Surrogate-model predictions

Formula, Symmetry, System, Functional, Remark, Result
antiferrodistortive SrTiO3, -, C replacing a Ti atom next to P at a Sr site, ML-HSE06, -, binding energy (attraction positive) for C_Ti(-2) + P_Sr(-1) → C_Ti–P_Sr(-3) 0.79 eV
GaAs, F-43m, "substitutional W on the Ga sublattice diffusing with a Ga vacancy in charge state 0, zinc-blende", ML-estimated r2SCAN, -, hopping barrier for long-range diffusion 2.18 eV
GeO2, -, "W_i in the +3 charge state, α-quartz", surrogate r2SCAN, -, rate-limiting migration barrier 1.48 eV
CuAu-I ordered InGaAs2, P-4m2, "nearest-neighbor pair of S replacing an As atom and a Nb_Ga substitution, an ordered alloy", estimated HSE06, -, binding energy (attraction positive) for Nb_Ga(0) + S_As(+1) → Nb_Ga–S_As(+1) 0.32 eV
beta-Si3N4, P63/m, vacancy on the Si site beside a Ta_Si substitution, ML-estimated HSE06, -, binding energy (positive if they attract) (Fermi level at the conduction band's bottom) -0.05 eV
zinc-blende InP, F-43m, one B atom in place of a host In atom next to Be occupying one In site, ML-predicted HSE06, -, binding energy for B_In(0) + Be_In(-1) + 2 h⁺ → B_In–Be_In(+1) -0.03 eV
zinc-blende GaP, -, F at a site normally held by P and Cu at an interstitial site on neighbouring sites, surrogate HSE06, -, binding energy of the pair in charge state +1 0.9 eV
TiO2, I41/amd, "mobile interstitial Au [-1], anatase", estimated HSE06, -, migration enthalpy 1.07 eV
SiC, -, "Sr on the Si site paired with a Si vacancy in the +2 charge state, 4H", ML-HSE06, -, migration barrier 5.1 eV
HfO2, Pca21, As replacing a Hf atom next to C at an O site, ML-predicted HSE06, -, binding energy (attraction positive) for As_Hf(+1) + C_O(0) → As_Hf–C_O(+1) 2.65 eV
Si2N2O, Cmc21, Ti substituting for Si paired with an interstitial Co atom at nearest-neighbour distance, surrogate HSE06, -, binding energy (positive if they attract) (Ti_Si(-1) + Co_i(+1) → Ti_Si–Co_i(0)) 1.53 eV
monoclinic ZrO2, -, Ca on Zr's site next to interstitial Ni, ML-estimated HSE06, -, charge-conserving binding energy for Ca_Zr(-2) + Ni_i(+1) → Ca_Zr–Ni_i(-1) 0.84 eV
zinc-blende BAs, -, F_As-V_B pair, ML-HSE06, -, complex binding energy for total charge -2 2.85 eV
germanium, -, interstitially diffusing P with charge 0, estimated HSE06, -, migration barrier 0.5 eV
2H-MoS2, -, nearest-neighbor pair of interstitial Cr and Nb in place of one Mo atom, estimated HSE06, -, "energy lowering upon pairing, Nb_Mo(-1) + Cr_i(+1) → Nb_Mo–Cr_i(0) 0.57 eV"
wurtzite AlN, -, Mg on Al's site next to interstitial Cl, surrogate HSE06, -, stabilization energy of the pair in Mg_Al(-1) + Cl_i(-1) → Mg_Al–Cl_i(-2) 0.03 eV
low quartz (SiO2), -, substitutional rhenium on the silicon sublattice paired with substitutional yttrium on the silicon sublattice, ML-predicted HSE06, -, binding energy with pair and constituents neutral 3.73 eV
wurtzite GaN, P63mc, P on Ga's site next to W on Ga's site, surrogate HSE06, shallow levels aren't counted, +2/+1 level relative to the VBM 2.55 eV
α-Al2O3, -, Be-on-Al substitution adjacent to a vacancy left by a missing O atom, surrogate HSE06, -, fixed-charge binding energy (q = +1) 2.01 eV
C, Fd-3m, "K on the C site paired with a C vacancy in charge state -1, diamond-cubic", estimated r2SCAN, -, energy barrier for diffusion (excluding formation) 9.04 eV
beta-Ga2O3, C2/m, B_Ga substitutional defect directly beside C at a site normally held by O, ML-HSE06, shallow levels aren't counted, transition level above valence band (-1/-2) 3.99 eV
Y2O3, Ia-3, "I migration by the interstitial mechanism, bixbyite, charge +1", estimated HSE06, -, activation energy for migration 1.33 eV
TaC, -, "Zr on C moving with a neighbouring V_C, rock-salt", ML-r2SCAN, -, kinetic barrier to long-range diffusion 4.2 eV
Cu2O, Pn-3m, "Mo interstitial, q = +1, cuprite", estimated r2SCAN, -, kinetic barrier to long-range diffusion 0.98 eV
rutile SnO2, P42/mnm, Ag substituting for Sn next to a Se_O substitution, surrogate HSE06, -, binding energy for E_F pinned at the conduction band's bottom 0.66 eV
2H-WSe2, P63/mmc, one Cl atom in place of a host Se atom next to F substituting for Se, surrogate HSE06, shallow levels aren't counted, distance of the +2/+1 level below the conduction band 0.94 eV
"SiGe, ordered as zinc blende (the real alloy is random)", -, substitutional aluminum on the germanium sublattice paired with an Au_Si substitution, ML-estimated HSE06, shallow levels aren't counted, (-1/-2) level measured from the valence band maximum 0.72 eV
bulk hexagonal BN, -, complex of the H_i defect and interstitial Li at nearest-neighbour separation, ML-predicted HSE06, shallow levels aren't counted, thermodynamic charge transition level (+2/0) from the valence band 1.53 eV
zinc-blende ZnS, -, first-neighbour pair formed by interstitial Cl and Ga substituting for S, ML-predicted HSE06, -, energy gain upon Ga_S(0) + Cl_i(-1) → Ga_S–Cl_i(-1) 0.63 eV
"hafnon, HfSiO4", -, nearest-neighbour configuration of a single Mn interstitial and Be at a site normally held by Hf, ML-HSE06, -, energy gain upon Be_Hf(-2) + Mn_i(-1) → Be_Hf–Mn_i(-3) 0.09 eV
rock-salt MgO, -, extra Cu atom between lattice sites and a single Mg vacancy on neighbouring sites, ML-HSE06, -, binding energy (positive if they attract) (v_Mg(-1) + Cu_i(+2) → v_Mg–Cu_i(+1)) 3.48 eV
zinc-blende ZnTe, -, Sn-on-Zn substitution immediately neighbouring one Zr atom in place of a host Zn atom, estimated HSE06, -, neutral-state association energy 0.25 eV